Estimated by a model fitted to DFT

With ML-r²SCAN+rVV10, we obtain for Fm3̄m Fe₃Si(100)/P4/mmm CuAu(101) a work of interfacial separation of 3.27 J m-2.
With ML-r²SCAN+rVV10, we obtain for Fd-3m La2Hf2O7(110) on I4mm BaSrTi2O6(100) [perovskite (110)] a work of interfacial separation of 0.78 J m-2.
With ML-r²SCAN+rVV10, we obtain for Pm3̄m YZn(110)/Fm3̄m Cu(100) a work of interfacial separation of 2.94 J m-2.
With ML-r²SCAN+rVV10, we obtain for Cmcm ScSi(111)/Fm3̄m TaN(100) a work of interfacial separation of 2.32 J m-2.